Q: What does ML-r²SCAN shifted to the HSE06 gap give for indium β-alumina (Al11InO17)?
A: The theoretical maximum power conversion efficiency of a 0.5 μm thick solar cell from direct absorption is 0.0 %.

Q: What does ML-r²SCAN shifted to the HSE06 gap give for Ca3SrO4 [R-3m]?
A: The theoretical maximum power conversion efficiency of a 0.5 μm thick solar cell from direct absorption is 0.0 %.

Task: estimate the ML-r²SCAN+U shifted to the HSE06 gap result for Ti3Mn4Al2In3O18 [P-1].
Answer: theoretical maximum power conversion efficiency of a 0.5 μm thick solar cell from direct absorption 8.6 %

Task: estimate the ML-r²SCAN+rVV10 shifted to the HSE06 gap result for KYbBr3 [Pm-3m].
Answer: theoretical maximum power conversion efficiency of a 0.5 μm thick solar cell from direct absorption 2.9 %

Task: estimate the ML-r²SCAN shifted to the HSE06 gap result for CeSbO4Cl [C2/m].
Answer: theoretical maximum power conversion efficiency of a 0.5 μm thick solar cell from direct absorption 7.2 %

Task: estimate the ML-r²SCAN+U shifted to the HSE06 gap result for TaCrF6 [I4/mmm].
Answer: theoretical maximum power conversion efficiency of a 0.5 μm thick solar cell from direct absorption 4.1 %

Q: What does ML-r²SCAN+U+rVV10 shifted to the HSE06 gap give for Sn9V5Mn2Br32 [Cc]?
A: The theoretical maximum power conversion efficiency of a 0.5 μm thick solar cell from direct absorption is 14.4 %.

Q: What does ML-r²SCAN+rVV10 shifted to the HSE06 gap give for C12O8Cl2N4Ni [P21/c]?
A: The theoretical maximum power conversion efficiency of a 0.5 μm thick solar cell from direct absorption is 1.5 %.

Q: What does ML-r²SCAN+rVV10 shifted to the HSE06 gap give for Rb2K4SbAs [Cm]?
A: The theoretical maximum power conversion efficiency of a 0.5 μm thick solar cell from direct absorption is 21.9 %.

Q: What does ML-r²SCAN+U shifted to the HSE06 gap give for CrSnF6 [I4/mmm]?
A: The theoretical maximum power conversion efficiency of a 0.5 μm thick solar cell from direct absorption is 2.4 %.

Task: estimate the ML-r²SCAN+U shifted to the HSE06 gap result for MnCrVP2O8Mo2 [P-1].
Answer: theoretical maximum power conversion efficiency of a 0.5 μm thick solar cell from direct absorption 10.5 %

Q: What does ML-r²SCAN+U shifted to the HSE06 gap give for CoSrNa2F6 [R-3m]?
A: The theoretical maximum power conversion efficiency of a 0.5 μm thick solar cell from direct absorption is 0.0 %.

Task: estimate the ML-r²SCAN+U shifted to the HSE06 gap result for MoMg2ScO6 [C2/c].
Answer: theoretical maximum power conversion efficiency of a 0.5 μm thick solar cell from direct absorption 15.4 %

Task: estimate the ML-r²SCAN shifted to the HSE06 gap result for Sr2Zn3V2O14Te2 [P21/c].
Answer: theoretical maximum power conversion efficiency of a 0.5 μm thick solar cell from direct absorption 0.0 %

Task: estimate the ML-r²SCAN+rVV10 shifted to the HSE06 gap result for Mg6As3P [Ia-3].
Answer: theoretical maximum power conversion efficiency of a 0.5 μm thick solar cell from direct absorption 10.8 %

Task: estimate the ML-r²SCAN shifted to the HSE06 gap+SOC result for CoAt2 [I-42d].
Answer: theoretical maximum power conversion efficiency of a 0.5 μm thick solar cell from direct absorption 19.0 %